Estimates for ideal, clean interfaces

With surrogate r2SCAN+rVV10, we obtain for a Cu(111) coating on ζ-Fe2N-type Mo<sub>2</sub>C(101) (remark: this method has passed no lab check, and failed one on pairs that react) an interfacial work of separation of 3.25 J/m2.
With surrogate r2SCAN+rVV10, we obtain for Fm-3m Cu(100) on Pm-3m MgPd(111) an interfacial work of separation of 2.81 J/m2.
Calculations on the YCu<sub>5</sub>(10-10) (P6/mmm)/AgGaS<sub>2</sub>(110) (I-42d) interface with surrogate r2SCAN+rVV10 (remark: this method failed a lab check: work of separation) yield an interfacial work of separation of 2.4 J/m2.
With surrogate r2SCAN+rVV10, we obtain for the Cu<sub>2</sub>CdSiTe<sub>4</sub>(103) (I-42m)/LiI(110) (Fm-3m) interface an interfacial work of separation of 0.26 J/m2.
With surrogate r2SCAN+rVV10, we obtain for the RuB<sub>2</sub>(001) (Pmmn)/ZrSi<sub>2</sub>(001) (Cmcm) interface an interfacial work of separation of 3.62 J/m2.
Calculations on Cr(110) on B-ended Mo2B(001) (CuAl2 structure) with surrogate r2SCAN+rVV10 (remark: this method has passed no lab check, and failed one on pairs that react) yield an interfacial work of separation of 4.91 J/m2.
With surrogate r2SCAN+rVV10, we obtain for the Al(100) (Fm-3m)/TaS<sub>2</sub>(0001) (P6<sub>3</sub>/mmc) interface an interfacial work of separation of 1.25 J/m2.
With surrogate r2SCAN+rVV10, we obtain for the YSi<sub>2</sub>(103) (I4<sub>1</sub>/amd)/La<sub>2</sub>O<sub>2</sub>Te(103) (I4/mmm) interface (remark: this method failed a lab check: work of separation) an interfacial work of separation of 1.1 J/m2.
With surrogate r2SCAN+rVV10, we obtain for the Cu<sub>2</sub>GeTe<sub>3</sub>(010) (Imm2)/ZrN(100) (Fm-3m) interface an interfacial work of separation of 1.03 J/m2.
Calculations on a Ti(0001) coating on TaN-terminated ε-Fe2N-type Ta<sub>2</sub>N(11−21) with surrogate r2SCAN+rVV10 (remark: this method has passed no lab check, and failed one on pairs that react) yield an interfacial work of separation of 4.48 J/m2.
With surrogate r2SCAN+rVV10, we obtain for the Y<sub>6</sub>WO<sub>12</sub>(01-12) (R-3)/Cu<sub>3</sub>AsS<sub>4</sub>(110) (Pmn2<sub>1</sub>) interface an interfacial work of separation of 0.86 J/m2.
Calculations on the Sc<sub>5</sub>Si<sub>3</sub>(10-10) (P6<sub>3</sub>/mcm)/Ag(110) (Fm-3m) interface with surrogate r2SCAN+rVV10 yield an interfacial work of separation of 2.51 J/m2.
Calculations on the Ti<sub>3</sub>AlC<sub>2</sub>(0001) (P6<sub>3</sub>/mmc)/Pm(0001) (P6<sub>3</sub>/mmc) interface with surrogate r2SCAN+rVV10 yield an interfacial work of separation of 2.92 J/m2.
With surrogate r2SCAN+rVV10, we obtain for the NbSi<sub>2</sub>(10-11) (P6<sub>2</sub>22)/LaH<sub>2</sub>(111) (Fm-3m) interface an interfacial work of separation of 2.16 J/m2.
Calculations on the Al(111) (Fm-3m)/UO<sub>3</sub>(110) (Pm-3m) interface with surrogate r2SCAN+rVV10 (remark: this method failed a lab check: work of separation) yield an interfacial work of separation of 1.73 J/m2.
Calculations on the NbN(100) (Fm-3m)/RbDyS<sub>2</sub>(11-20) (R-3m) interface with surrogate r2SCAN+rVV10 (remark: this method failed a lab check: work of separation) yield an interfacial work of separation of 0.99 J/m2.
With surrogate r2SCAN+rVV10, we obtain for the HfRu(100) (Pm-3m)/GdNbO<sub>4</sub>(110) (C2/c) interface (remark: this method failed a lab check: work of separation) an interfacial work of separation of 2.16 J/m2.
Calculations on the Rh(110) (Fm-3m)/LaRh<sub>2</sub>(100) (Fd-3m) interface with surrogate r2SCAN+rVV10 yield an interfacial work of separation of 4.02 J/m2.
With surrogate r2SCAN+rVV10, we obtain for the MnIr(110) (P4/mmm)/KBr(110) (Fm-3m) interface (remark: this method failed a lab check: work of separation) an interfacial work of separation of 0.59 J/m2.
Calculations on the LiF(100) (Fm-3m)/In<sub>2</sub>Si<sub>2</sub>O<sub>7</sub>(110) (C2/m) interface with surrogate r2SCAN+rVV10 yield an interfacial work of separation of 0.7 J/m2.
With surrogate r2SCAN+rVV10, we obtain for the Nb<sub>3</sub>Pt(111) (Pm-3n)/BaPdS<sub>2</sub>(110) (Cmcm) interface (remark: this method failed a lab check: work of separation) an interfacial work of separation of 2.56 J/m2.
Calculations on the TiO<sub>2</sub>(101) (I4<sub>1</sub>/amd)/CuBS<sub>2</sub>(101) (I-42d) interface with surrogate r2SCAN+rVV10 yield an interfacial work of separation of 0.78 J/m2.
With surrogate r2SCAN+rVV10, we obtain for Im-3m K(100) on Pca21 ZrO2(100) (remark: this method failed a lab check: work of separation) an interfacial work of separation of 0.66 J/m2.
With surrogate r2SCAN+rVV10, we obtain for the RbLuSe<sub>2</sub>(0001) (R-3m)/InP(111)A (F-43m) interface an interfacial work of separation of 0.32 J/m2.